Output of a DFT surrogate for materials that may not exist (not calculations).

With ML-r2SCAN with HSE06 band edges, we obtain for H in an interstitial position in gallium mononitride (space group P63mc, #186) (under the most favorable growth conditions for the defect) (remark: further charges may be stable) a defect formation energy of the -1 charge state for EF at the valence band edge of 5.89 eV. With ML-r2SCAN+rVV10 with HSE06 band edges, we obtain for Al on Zn's site in Mg2ZnTe3 (space group Cc) (in the growth that favours it most) (remark: further charges may be stable) a defect formation energy of the -1 charge state for EF at the valence band edge of 3.85 eV. With ML-r2SCAN with HSE06 band edges, we obtain for a vacancy on the K sublattice in Al2 K2 Se3 Te1 (space group C2, #5) (under the most favorable growth conditions for the defect) (remark: further charges may be stable) a defect formation energy of the -1 charge state for EF at the valence band edge of 1.81 eV. With ML-r2SCAN with HSE06 band edges, we obtain for a vacancy on the Se sublattice in ordered ZnTe0.75Se0.25 (space group P-4m2, #115) (under the most favorable growth conditions for the defect) (remark: further charges may be stable) a defect formation energy of the -1 charge state for EF at the valence band edge of 3.71 eV. With ML-r2SCAN with HSE06 band edges, we obtain for H in an interstitial position in Al2 Cu2 S3 Te1 (space group C2, #5) (under the most favorable growth conditions for the defect) (remark: further charges may be stable) a defect formation energy of the -1 charge state for EF at the valence band edge of 2.86 eV. Calculations on interstitial H in Cu2GaAlTe4 (space group I-4) (in the growth that favours it most) with ML-r2SCAN+rVV10 with HSE06 band edges (remark: further charges may be stable) yield a defect formation energy of the -1 charge state for EF at the valence band edge of 2.51 eV. Calculations on interstitial Zn in ZnAl2GeSb4 (space group I-42m) (in the growth that favours it most) with ML-r2SCAN+rVV10 with HSE06 band edges (remark: further charges may be stable) yield a defect formation energy of the -1 charge state for EF at the valence band edge of 3.25 eV. Calculations on a Mg-on-Dy antisite in Dy2 Mg17 S7 Se13 (space group P1, #1) (under the most favorable growth conditions for the defect) with ML-r2SCAN with HSE06 band edges (remark: further charges may be stable) yield a defect formation energy of the -1 charge state for EF at the valence band edge of 1.75 eV. Calculations on H in an interstitial position in Ag2 Cd1 S4 Sn1 (space group I-42m, #121) (under the most favorable growth conditions for the defect) with ML-r2SCAN+rVV10 with HSE06 band edges (remark: further charges may be stable) yield a defect formation energy of the -1 charge state for EF at the valence band edge of 3.02 eV. With ML-r2SCAN with HSE06 band edges, we obtain for a C-for-Sb substitution in As2 Ba1 Hg2 Sb2 Sr3 (space group C2/c, #15) (under the most favorable growth conditions for the defect) (remark: further charges may be stable) a defect formation energy of the -1 charge state for EF at the valence band edge of 4.17 eV. Calculations on a Cl-for-Se substitution in Se5 Te1 (space group C2, #5) (under the most favorable growth conditions for the defect) with ML-r2SCAN+rVV10 with HSE06 band edges (remark: further charges may be stable) yield a defect formation energy of the -1 charge state for EF at the valence band edge of 2.15 eV. With ML-r2SCAN with HSE06 band edges, we obtain for a Te-for-Nb substitution in Bi7 Nb3 O18 (space group P1, #1) (under the most favorable growth conditions for the defect) (remark: further charges may be stable) a defect formation energy of the -1 charge state for EF at the valence band edge of 2.57 eV. With ML-r2SCAN+rVV10 with HSE06 band edges, we obtain for H in an interstitial position in Cl2 Re3 Se4 Tl1 (space group P-1, #2) (under the most favorable growth conditions for the defect) (remark: further charges may be stable) a defect formation energy of the -1 charge state for EF at the valence band edge of 3.33 eV. With ML-r2SCAN with HSE06 band edges, we obtain for a F-for-O substitution in yttrium orthoniobate (space group C2/c, #15) (under the most favorable growth conditions for the defect) (remark: further charges may be stable) a defect formation energy of the -1 charge state for EF at the valence band edge of 5.87 eV. With ML-r2SCAN with HSE06 band edges, we obtain for a native Sn interstitial in ordered Sn0.5Si0.5O2 (space group I41/amd, #141) (under the most favorable growth conditions for the defect) (remark: further charges may be stable) a defect formation energy of the -1 charge state for EF at the valence band edge of 11.22 eV. Calculations on a Cu-for-La substitution in As1 La1 O1 Zn1 (space group P4/nmm, #129) (under the most favorable growth conditions for the defect) with ML-r2SCAN with HSE06 band edges (remark: further charges may be stable) yield a defect formation energy of the -1 charge state for EF at the valence band edge of 2.84 eV. Calculations on a N-for-Te substitution in Ag1 Al3 As2 Te2 (space group P-4m2, #115) (under the most favorable growth conditions for the defect) with ML-r2SCAN with HSE06 band edges (remark: further charges may be stable) yield a defect formation energy of the -1 charge state for EF at the valence band edge of 3.06 eV. With ML-r2SCAN with HSE06 band edges, we obtain for a vacancy on the P sublattice in Be2 Ge1 P4 Si1 (space group I-4, #82) (under the most favorable growth conditions for the defect) (remark: further charges may be stable) a defect formation energy of the -1 charge state for EF at the valence band edge of 3.95 eV. With ML-r2SCAN with HSE06 band edges, we obtain for a Pm-for-Mg substitution in magnesium carbonate (space group R-3c, #167) (under the most favorable growth conditions for the defect) (remark: further charges may be stable) a defect formation energy of the -1 charge state for EF at the valence band edge of 9.16 eV. Calculations on a vacancy on the S sublattice in Ag1 Al1 Mg2 S4 (space group I-42m, #121) (under the most favorable growth conditions for the defect) with ML-r2SCAN+rVV10 with HSE06 band edges (remark: further charges may be stable) yield a defect formation energy of the -1 charge state for EF at the valence band edge of 6.23 eV. With ML-r2SCAN with HSE06 band edges, we obtain for a Pb-for-Bi substitution in Bi3 In1 O6 (space group R-3, #148) (under the most favorable growth conditions for the defect) (remark: further charges may be stable) a defect formation energy of the -1 charge state for EF at the valence band edge of 1.77 eV. With ML-r2SCAN+rVV10 with HSE06 band edges, we obtain for a Cr-for-Cu substitution in copper gallium ditelluride (space group I-42d, #122) (under the most favorable growth conditions for the defect) (remark: further charges may be stable) a defect formation energy of the -1 charge state for EF at the valence band edge of 2.38 eV. Calculations on Li on Mg's site in Hf2Mg3ZnTe11 (space group I-42m) (in the growth that favours it most) with ML-r2SCAN+rVV10 with HSE06 band edges (remark: further charges may be stable) yield a defect formation energy of the -1 charge state for EF at the valence band edge of 0.64 eV. Calculations on a Sn-for-Bi substitution in monoclinic Bi2Te2O5(TeO3)2 (under the most favorable growth conditions for the defect) with ML-r2SCAN with HSE06 band edges (remark: further charges may be stable) yield a defect formation energy of the -1 charge state for EF at the valence band edge of 3.84 eV.